formula  method  remark  material density [g/cm³]
melt-quenched amorphous Nb22.3La7.4B5.7O43.3N21.3  ML-r2SCAN+rVV10  a learned potential made the glass  5.12